Estimated by a model fitted to DFT

| Formula | Space group | System | Functional | Result |
|---|---|---|---|---|
| m-HfO2 | - | carbon incorporated on the oxygen sublattice next to molybdenum incorporated on the hafnium sublattice (C_O–Mo_Hf) | ML-predicted HSE06 hybrid DFT | binding energy (positive if they attract) (C_O(+2) + Mo_Hf(+1) → C_O–Mo_Hf(+3)) 0.91 eV |
| cuprite Cu2O | - | scandium incorporated on the copper sublattice next to tungsten incorporated on the copper sublattice (Sc_Cu–W_Cu) | ML-predicted HSE06 hybrid DFT | binding energy (positive if they attract) (Sc_Cu(0) + W_Cu(0) → Sc_Cu–W_Cu(0)) 0.47 eV |
| sinoite (Si2N2O) | - | iodine incorporated on the oxygen sublattice next to a vacancy on the nitrogen sublattice (I_O–V_N) | ML-predicted HSE06 hybrid DFT | binding energy (positive if they attract) (I_O(+1) + v_N(0) → I_O–v_N(+1)) 1.24 eV |
| ordered Hf0.5Zr0.5O2 | Pc, #7 | silicon incorporated on the hafnium sublattice next to zinc incorporated on the hafnium sublattice (Si_Hf–Zn_Hf), chemically ordered alloy | ML-predicted HSE06 hybrid DFT | binding energy (positive if they attract) (Si_Hf(+1) + Zn_Hf(0) → Si_Hf–Zn_Hf(+1)) 0.96 eV |